Surrogate-model predictions

{"compound": "4H-SiC", "space_group": "P63mc", "system": "substitutional F on the C site in the first coordination shell of Pt occupying one Si site", "method": "surrogate HSE06", "binding energy (positive if they attract) (Fermi level at mid-gap) [eV]": 3.01}
{"compound": "TiO2", "space_group": "I41/amd", "system": "-6 state of Ag on Ti moving with a neighbouring V_Ti, anatase", "method": "surrogate r2SCAN", "migration barrier [eV]": 2.1}
{"compound": "wurtzite BeO", "system": "Si on Be's site next to interstitial Co", "method": "estimated HSE06", "binding energy (positive if they attract) (Si_Be(0) + Co_i(+1) → Si_Be–Co_i(+1)) [eV]": 1.28}
{"compound": "orthorhombic NiSi", "system": "In substituting Si and migrating via a Si vacancy", "method": "estimated r2SCAN", "migration enthalpy [eV]": 1.94}
{"compound": "zinc-blende InP", "space_group": "F-43m", "system": "substitutional Sn on the In site directly beside Mn occupying one In site", "method": "ML-estimated HSE06", "remark": "shallow levels aren't counted", "+1/0 level, VBM-referenced [eV]": 0.25}
{"compound": "zinc-blende SiGe", "space_group": "F-43m", "system": "Sb_Si substitutional defect with Be at an interstitial site as its nearest neighbour, an ordered alloy", "method": "ML-estimated HSE06", "binding energy of the pair in charge state +1 [eV]": 0.22}
{"compound": "2H-AlN", "system": "N vacancy adjacent to interstitial vanadium", "method": "ML-HSE06", "remark": "shallow levels aren't counted", "(0/+) level's depth below the conduction band minimum [eV]": 1.83}
{"compound": "zinc-blende AlAs", "space_group": "F-43m", "system": "extra, interstitial nickel atom beside an extra, interstitial lithium atom", "method": "estimated HSE06", "binding energy of the complex formed via Li_i(+1) + Ni_i(+1) → Li_i–Ni_i(+2) [eV]": -0.26}
{"compound": "baddeleyite-type HfO2", "system": "Hf on O's site next to a vacancy of O", "method": "ML-estimated HSE06", "remark": "shallow levels aren't counted", "transition level above valence band (+3/+2) [eV]": 3.22}
{"compound": "litharge-type SnO", "system": "Na occupying one Sn site directly beside the Zr_Sn substitutional defect", "method": "ML-predicted HSE06", "binding energy with the Fermi level at the valence band's top [eV]": 0.1}
{"compound": "Hf0.5Zr0.5O2 in hafnia's polar orthorhombic form, with Hf and Zr in alternate (001) planes", "system": "Si on Hf's site next to Zn on Hf's site", "method": "ML-HSE06", "remark": "shallow levels aren't counted", "energy of the -1/-2 transition below the conduction band bottom [eV]": 4.21}
{"compound": "rutile SnO2", "space_group": "P42/mnm", "system": "one Ni atom in place of a host Sn atom and substitutional Al on the Sn site on neighbouring sites", "method": "estimated HSE06", "binding energy for Al_Sn(+1) + Ni_Sn(0) → Al_Sn–Ni_Sn(+1) [eV]": 0.75}